Predictions of a model fitted to DFT for materials that may not exist (not calculations)

| Formula | Symmetry | Functional | Interband ε2 at 1.25 eV |
|---|---|---|---|
| IrNb9S20 | P-1, No. 2 | ML-r2SCAN+rVV10 | 8 |